Rough figures, taken from calculations and perturbed at random.

Our approximate HSE06 with spin–orbit coupling estimate of the conduction-band edge of GaAs0.1875P0.8125 above that of Al0.25Ga0.75As0.4375P0.5625 for the junction between Al0.25Ga0.75As0.4375P0.5625 and GaAsP (P content 81.25%) on Al0.8125Ga0.1875P(001) is 0.19 eV.
The approximate r2SCAN+rVV10 prediction for the ideal work of separation (W_sep) of a GaSe(0001) (P63/mmc)/rhombohedral MoS2(0001) stack is about 0.30 J m-2.
Approximate hybrid DFT (HSE06) puts the (0/-) thermodynamic transition level below the conduction band edge for the C–vacancy complex (C_Si–V_Si) in beta-silicon carbide (remark: C_Si–v_Si can rearrange into a lower defect) at about 0.19 eV.
In this work, the (+/0) thermodynamic transition level above the valence band edge for the Re–vacancy complex (Re_Mo–V_S) in 2H-molybdenum disulfide (P63/mmc, No. 194) at the approximate DFT (r2SCAN) level is about 0.3 eV.
The GB segregation energy E_seg per defect for W Σ3(112) GB (3× cell, F_i at site 1, Si_i at site 3, S_W at the compressed site), according to approximate DFT (r2SCAN), is about -0.40 eV.
For the junction between InAlSb (In content 37.5%) and InGaAs (In content 75%) on GaSb(001), the valence-band edge of In0.375Al0.625Sb above that of In0.75Ga0.25As expected from approximate HSE06 with spin–orbit coupling is 0.52 eV.
Method: approximate HSE06 with spin–orbit coupling; property: valence-band edge of CdS0.3125Te0.6875 above that of MgTe; structure: CdS0.3125Te0.6875/MgTe on CdTe(001); value: about 0.51 eV.
Approximate r2SCAN+rVV10 with HSE06 band edges puts the Schottky barrier Φ_n for the Cu(110)–single-layer MoSSe (S side down) interface (remark: this method failed a lab check: a barrier's change between two contacts, against spectra) at about 0.14 eV.
The table lists the approximate hybrid DFT (HSE06) energy at the top of the highest solute-atom jump for diffusion of In-site Y via In vacancies in indium phosphide (q = -3) as about 0.21 eV.
Approximate hybrid DFT (HSE06) predicts the energy on the substitutional site in the interior of Si relative to the main interface site for As substituting for Ge or Si at the Si/Si0.75Ge0.25(001) interface (2D concentration of 1.66×10¹⁴ atoms per cm²) (remark: the alloy is an ordered stand-in) to be about 0.01 eV.
In the case of P substituting for As at the In0.5Al0.5As/In0.5Ga0.5As(001) heterointerface (2D concentration of 0.72×10¹⁴ atoms per cm²), the energy of segregation to the interface from within In0.5Ga0.5As from approximate DFT (r2SCAN) is about -0.04 eV.
The approximate DFT (r2SCAN) prediction for the diffusion activation energy Q of diffusion of Nb-site Sn via Nb vacancies in niobium is about 3.12 eV.
